Ca3Zr3Nb2Al4Pt12 [P4/mbm] was studied in ML-DFT-r2SCAN, where its plasma frequency equals 3.14 eV.

Within ML-r²SCAN+rVV10 with HSE06 band edges, P-6m2 InSe(0001) on F-43m ZnSe(110) is found to have a hole barrier from InSe into ZnSe of 0.50 eV.

a crystalline MoTiN<sub>2</sub>/HfSiO<sub>4</sub> gate stack, interfacial oxygen 4.5 nm⁻² was studied in ML-DFT-r2SCAN (remark: a learned potential made the glass; this method failed a lab check), where its effective work function of the metal on the dielectric equals 5.59 eV.

Within ML-r²SCAN+U, Ba5Sr3V2Cr5FeO23 [C2] is found to have an average electron effective mass of 8.1 m_e.

an In<sub>0.25</sub>Al<sub>0.75</sub>P/In<sub>0.375</sub>Ga<sub>0.625</sub>P heterostructure (substrate: InP(001)) was studied in ML-HSE06 + SOC (remark: this method failed a lab check), where its hole barrier from In<sub>0.25</sub>Al<sub>0.75</sub>P into In<sub>0.375</sub>Ga<sub>0.625</sub>P equals -0.34 eV.

Within ML-DFT-r2SCAN, Nb<sub>3</sub>Pt on top of CdZnTe<sub>2</sub>(110) is found to have an interfacial energy per unit area (γ<sub>int</sub>) of 1.05 J/m^2.

The (103) surface plane of Au3 In2 Sb1 [#71] was studied in ML-RPBE, where its E<sub>ads</sub> of CO (RPBE) equals -0.04 eV.

Within ML-DFT-r2SCAN, Co2 Ga4 Hf3 [#174] is found to have an estimated band gap of 0.00 eV.